# Neural-network predictions for materials that may not exist (not calculations)

According to ML-HSE06 hybrid DFT, Ag on O's site in ZrO2 [P21/c] (remark: further charges may be stable) has a (0/+) level's depth below the conduction band minimum of 1.32 eV.

According to ML-r2SCAN with HSE06 band edges, a La interstitial (Laᵢ) in orthorhombic LaBO₃ [Pnma, #62] (remark: further charges may be stable) has a (0/+) level's depth below the conduction band minimum of 1.48 eV.

According to ML-r2SCAN with HSE06 band edges, O-site Cl (ClO) in perovskite YScO₃ (remark: further charges may be stable) has a (0/+) level's depth below the conduction band minimum of 0.91 eV.

At the ML-HSE06 hybrid DFT level, Cd-site Y (YCd) in cubic ordered Cd₀.₂₅Zn₀.₇₅Se [P4̄3m, #215] (remark: further charges may be stable) shows a (0/+) level's depth below the conduction band minimum of 0.00 eV.